Machine-learning estimates, not calculations

With ML-HSE06, we obtain for Ca on Si's site next to interstitial Na in β-Si3N4 in P63/m a binding energy (positive if they attract) (between neutral defects) of 5.24 eV.
Calculations on a Sn_Ga substitution paired with a Cl atom at an interstitial site in zinc-blende GaAs in F-43m with ML-predicted HSE06 yield a E_B (neutral) of 1.08 eV.
With estimated HSE06, we obtain for O on In's site next to interstitial vanadium (V, which isn't a vacancy) in bixbyite In2O3 in Ia-3 a binding energy (isolated defects minus complex) for Fermi energy at mid-gap of 1.8 eV.
Calculations on the Zn_Ge-C_i complex in quartz-type GeO2 with surrogate HSE06 yield a pair binding energy at total charge +2 of 2.51 eV.
Calculations on the Lu-on-Mo substitution paired with an extra Ni atom between lattice sites at nearest-neighbour distance in 2H-MoS2 in P63/mmc with estimated HSE06 yield a binding energy (positive if they attract) (between neutral defects) of 1.31 eV.
Calculations on an extra Cl atom between lattice sites immediately neighbouring Ta on the Zn sublattice in zinc-blende ZnS with ML-predicted HSE06 yield a binding energy of the -1 complex of 0.51 eV.
With ML-estimated HSE06, we obtain for C replacing an Al atom next to P on the Al site in α-Al2O3 a neutral-state association energy of 2.81 eV.
With ML-predicted HSE06, we obtain for the Cd_Si-Sn_Zr pair in zircon, ZrSiO4 a binding energy, neutral complex from neutral partners of 0.39 eV.